ML-r2SCAN+rVV10 with HSE06 band edges gives β-NaFeO2-structured LiGaO2(010) with a Cr(110) overlayer an n-type SBH of 1.0 eV. ML-r2SCAN+U gives monoclinic Cd3(OH)2F4 (P21/c) a predicted Eg of 2.8 eV. ML-DD-RSH-CAM gives N on C's site in Al4CO4 (Cmc21) (remark: further charges may be stable) a (+/0) level relative to the valence band maximum of 5.9 eV. ML-r2SCAN+D3 gives a-GaSiSbTe (atomic ratio Ga:Si:Sb:Te = 14:14:12:60) (remark: a learned potential made the glass) a formation energy E_f of -0.1 eV/atom.